Machine-learning estimates, not calculations

{"formula": "beta-gallia", "sg": "C2/m", "case": "B-Cl pair (B_{Ga}–Clᵢ)", "xc": "ML-HSE06 hybrid DFT", "remark": "shallow levels aren't counted", "(+/0) thermodynamic transition level below the conduction band edge [eV]": 1.41}